Estimates from a network trained on simulations for real and hypothetical materials (not simulated directly):

Formula, Method, Remark, Result
β-Al0.5In0.25Ga1.25O3/β-AlIn0.5Ga0.5O3 on β-Al1.25In0.5Ga0.25O3(010), an ML model of a dielectric-dependent hybrid+SOC, this method failed a lab check, barrier height for holes going from β-Al₀.₅In₀.₂₅Ga₁.₂₅O₃ to β-AlIn₀.₅Ga₀.₅O₃ 0.16 eV
cubic AgCl (100)/tetragonal HfO₂ (001) interface, ML-r²SCAN+rVV10 with HSE06 band edges, -, barrier height for holes going from AgCl to HfO₂ 2.16 eV